# Neural-network predictions for possibly hypothetical materials (not simulated directly)

DyPdGa (Pnma) by ML-r2SCAN meta-GGA => product of resistivity and electron mean free path along the most favourable axis 12.9 ×10⁻¹⁶ Ω m²
SrLaGa$_{4}$ (Immm, #71) by ML-r2SCAN meta-GGA => product of resistivity and electron mean free path along the most favourable axis 23.4 ×10⁻¹⁶ Ω m²
La5MgGa3 (P63/mcm) by ML-r2SCAN meta-GGA => product of resistivity and electron mean free path along the most favourable axis 22.3 ×10⁻¹⁶ Ω m²
AlNi$_{2}$Co (I$\bar{4}$m2, #119) by ML-r2SCAN meta-GGA => product of resistivity and electron mean free path along the most favourable axis 8.0 ×10⁻¹⁶ Ω m²
Cr$_{2}$Pd$_{9}$Pt (P4/mmm, #123) by ML-r2SCAN meta-GGA => product of resistivity and electron mean free path along the most favourable axis 8.4 ×10⁻¹⁶ Ω m²
Nb$_{4}$Ga$_{2}$PdAu (P4/mmm, #123) by ML-r2SCAN meta-GGA => product of resistivity and electron mean free path along the most favourable axis 9.8 ×10⁻¹⁶ Ω m²
WMnRh$_{2}$ (I4/mmm, #139) by ML-r2SCAN meta-GGA => product of resistivity and electron mean free path along the most favourable axis 11.9 ×10⁻¹⁶ Ω m²
Ba$_{18}$In$_{6}$Fe$_{2}$Cu$_{2}$Ni$_{11}$ (P$\bar{6}$2m, #189) by ML-r2SCAN meta-GGA => product of resistivity and electron mean free path along the most favourable axis 36.0 ×10⁻¹⁶ Ω m²
Sm$_{2}$ZrMn$_{4}$Sn$_{3}$ (P$\bar{4}$m2, #115) by ML-r2SCAN meta-GGA => product of resistivity and electron mean free path along the most favourable axis 30.1 ×10⁻¹⁶ Ω m²
IrPdIn$_{2}$ (Cmcm, #63) by ML-r2SCAN meta-GGA => product of resistivity and electron mean free path along the most favourable axis 10.1 ×10⁻¹⁶ Ω m²
Mn$_{6}$AlSb$_{4}$ (Pbam, #55) by ML-r2SCAN meta-GGA => product of resistivity and electron mean free path along the most favourable axis 20.3 ×10⁻¹⁶ Ω m²
Ca$_{2}$InSi$_{2}$ (P4/mbm, #127) by ML-r2SCAN meta-GGA => product of resistivity and electron mean free path along the most favourable axis 19.7 ×10⁻¹⁶ Ω m²
BaCuCrTe$_{3}$ (P2$_{1}$/m, #11) by ML-r2SCAN+rVV10 => product of resistivity and electron mean free path along the most favourable axis 108 ×10⁻¹⁶ Ω m²
Gd$_{3}$Th$_{2}$Mn$_{3}$ (I4mm, #107) by ML-r2SCAN meta-GGA => product of resistivity and electron mean free path along the most favourable axis 19.8 ×10⁻¹⁶ Ω m²
Ti10GaSb5 (I422) by ML-r2SCAN meta-GGA => product of resistivity and electron mean free path along the most favourable axis 15.5 ×10⁻¹⁶ Ω m²
Ca$_{5}$YIn$_{6}$ (Immm, #71) by ML-r2SCAN meta-GGA => product of resistivity and electron mean free path along the most favourable axis 16.0 ×10⁻¹⁶ Ω m²
Ta$_{13}$Nb$_{2}$ZnRu$_{2}$W$_{4}$ (I$\bar{4}$2d, #122) by ML-r2SCAN meta-GGA => product of resistivity and electron mean free path along the most favourable axis 13.3 ×10⁻¹⁶ Ω m²
LaMgAg4Na2 (R-3m) by ML-r2SCAN meta-GGA => product of resistivity and electron mean free path along the most favourable axis 15.2 ×10⁻¹⁶ Ω m²
La$_{6}$W$_{2}$In (Immm, #71) by ML-r2SCAN meta-GGA => product of resistivity and electron mean free path along the most favourable axis 27.1 ×10⁻¹⁶ Ω m²
Pd12Al3Ge (P4/mmm) by ML-r2SCAN meta-GGA => product of resistivity and electron mean free path along the most favourable axis 11.5 ×10⁻¹⁶ Ω m²
ThTe3 (Cmcm) by ML-r2SCAN meta-GGA => product of resistivity and electron mean free path along the most favourable axis 13.7 ×10⁻¹⁶ Ω m²
HfMnZn$_{3}$Cd$_{6}$F (Cmmm, #65) by ML-r2SCAN meta-GGA => product of resistivity and electron mean free path along the most favourable axis 17.6 ×10⁻¹⁶ Ω m²
V7Sn (I4/mmm) by ML-r2SCAN meta-GGA => product of resistivity and electron mean free path along the most favourable axis 12.6 ×10⁻¹⁶ Ω m²
LaCo2Ga2B (P4/mmm) by ML-r2SCAN meta-GGA => product of resistivity and electron mean free path along the most favourable axis 17.1 ×10⁻¹⁶ Ω m²